Properties predicted by machine learning for materials that may not exist

Calculations on Ta4Cr20Po3TeSe4 in Amm2 with ML-r²SCAN+rVV10 yield an estimated band gap of 0.00 eV.